Rough figures, taken from calculations and perturbed at random

[approximate HSE06] zinc-blende GaAs (F-43m), nearest-neighbour configuration of a vacancy on the As sublattice and one C atom in place of a host As atom: CBM-referenced depth of ε(+2/0) = 1.08 eV
[approximate HSE06] 4H-SiC, interstitial C next to interstitial O: energy of the +2/+1 transition below the conduction band bottom = 1.87 eV
[approximate HSE06] silicon, In_Si-Se_Si complex: distance of the +1/0 level below the conduction band = 0.71 eV
[approximate HSE06] cuprite (Cu2O), Cl on O's site next to interstitial H: transition level below conduction band (+1/0) = 1.71 eV